Within ML-r²SCAN, SnTaMg3O7 (#8) is found to have a hole effective mass of 3.3 m₀. Cd2Ca3O5 (#166) was studied in ML-r²SCAN+rVV10, where its hole effective mass equals 2.10 m₀. Within ML-r²SCAN, SnRb3F7 (#127) is found to have a hole effective mass of 6.2 m₀. SmHfF7 (P21/c) was studied in ML-r²SCAN, where its hole effective mass equals 24.0 m₀.